Estimates from a network trained on simulations for real and hypothetical materials (not simulated directly)

[ML-r2SCAN] MgTiN2 [Pna21], Ti/Mg site exchange, charge: 0: antisite pair formation energy (nearby sites) = 1.5 eV
[ML-r²SCAN with hybrid band edges] a-Si0.6Ge0.4O2/InGaAs2 interface (remark: a learned potential made the glass; this method failed a lab check): conduction band offset (Si0.6Ge0.4O2 relative to InGaAs2) = 3.3 eV
[ML-r²SCAN+U+rVV10] WGd2O6(001) [P21212]: ionization potential (IP) = 6.8 eV
[ML-HSE06] CuH8C10O4F6 [P-1]: optical dielectric constant = 2.5
[ML-r2SCAN] Y5InS4(101) [C2/m]: work function φ = 2.9 eV
[ML-r2SCAN] OsPt6Au [P4/mmm]: bare plasma frequency ω_pl = 4.7 eV
[ML-HSE06] Rb8SrEuI2Cl10 [C2/c]: estimated VBM–CBM gap = 3.1 eV
[ML-r²SCAN+rVV10] CaPtO3 [R3c]: modulus of rigidity = 63 GPa
[ML-r2SCAN] scandium phosphorus niobium oxide glass (P/(Sc+P+Nb) = 0.25, Nb/(Sc+P+Nb) = 0.18) (remark: a learned potential made the glass): dielectric constant κ (static) = 15
[ML-r²SCAN+rVV10] Bi2SiTe5 [P-1]: estimated VBM–CBM gap = 0.5 eV
[ML-r²SCAN with HSE06's shift] amorphous Y59Zr41 oxide (remark: a learned potential made the glass; this method failed a lab check): estimated Tauc gap energy E_T = 5.3 eV
[an ML model of a dielectric-dependent hybrid + SOC] KTaO3/Ba0.5Pb0.5Zr0.5Ge0.5O3 grown on La0.5Y0.5Ga0.75In0.25O3(001) (remark: this method failed a lab check): conduction band discontinuity ΔE_c (positive if higher in Ba0.5Pb0.5Zr0.5Ge0.5O3) = 1.3 eV